Estimates, from a fitted model

# ML-estimated band-gap energy [electronvolts]; ML-estimated volume per atom V₀ [Å³ per atom]; ML-estimated highest zone-centre phonon frequency [cm⁻¹]
Ba4Ho3S8Cl is 2.94, 27.6, 318
KNdSe1.8O0.2 is 2.85, 29.1, 239
RbSiAsSe5 is 1.97, 28.9, 447
FeS0.5Mo0.5O4 is 2.19, 12.88, 1185
Cs2AgBiCl2.4I3.6 is 2.17, 38.6, 211
H8Ge2Re3N4O2F is 3.38, 11.31, 2445
BaSb2PtO5 is 2.09, 16.77, 676
Co2F6Zn is 5.57, 11.57, 534
GaSeBr [Pnma] is 2.97, 28.3, 315
VCd2N3 is 1.76, 13.74, 846
LiIn(BrO3)4 is 4.89, 15.01, 897
Tb(InTe2)3 is 0.70, 33.1, 189
Zn0.5Cd0.5Sb2O6 is 3.30, 11.71, 806
H2Cd(SO3)2 is 5.52, 12.55, 2054
Na2HfTeO6 is 3.63, 11.85, 838
Ir3Se2BrO11 is 2.14, 14.56, 904
La0.15Ga0.85Te2Ag is 1.13, 29.8, 210
Sr0.4Ba1.6MgMoO6 [I4/m] is 2.66, 13.28, 796
Eu2ZnAs2 is 0.81, 25.8, 207
SmNb0.95Ta0.05O4 is 4.78, 12.91, 815
InBi(SeO3)3 is 3.86, 14.98, 848
Ba2TbInSe5 [Cmc21] is 2.26, 29.6, 241
K2CuS2F is 1.78, 22.3, 468
LiHo3Cl2O4 is 5.92, 15.74, 619
Tb4Hf(SO)4 is 2.19, 17.23, 555
K2Ta2ZnGe6O19 is 4.55, 15.03, 981
Ga2GePb0.96Sr0.04Se6 is 1.97, 26.2, 311
Mg2Sb is 0.50, 25.0, 250
RbInS1.9O0.1 [C2/c] is 3.06, 29.0, 426
SrY2MnO6 [P2_1/c] is 2.01, 12.46, 673
BaNiSeO [Cmcm] is 0.78, 20.4, 517
Y1.93Zn0.07O3 is 5.84, 14.70, 633